Estimates, from a fitted model

# ML-estimated lattice thermal conductivity [W/(m K)]
BeTeSnS: 2.7
Sb₆Rh₂S₅: 4.3
Sr₃EuCd₂InAs₅: 0.9
Ge2Bi6Te8S3: 0.48
YCoP₄: 10
Co₀.₆₃Ni₀.₃₇Sb₃: 4.6
SrMg₂Bi₂: 4.0
Ge₃PIr₃: 4.0
CuIn₀.₇₉Al₀.₂₁Te₂: 3.6
Bi3SbGeSe7 (P-3m1): 0.67
Ti₅AlSb₃: 5.1
Na6HgS4: 1.3
W₀.₁Mo₀.₉B₂: 41
WS₁.₉Te₀.₁: 55
ScAg₂Ge: 2.2
Ba₅In₂Sb₆: 0.72
Ce0.91Fe4Sb11.89As0.08: 1.5
CuIn₀.₄₈Al₀.₅₂Te₂: 4.3
MnCr4O8: 22
Ca₀.₉₈Fe₄Sb₁₁.₇₁₇₆As₀.₃₆₂₄: 1.6
Ba3Bi4Zn2 (C2/m): 0.9
GeYTe₃: 1.5
AgGa5S8: 3.6
GdCu₀.₂In₁.₈: 1.9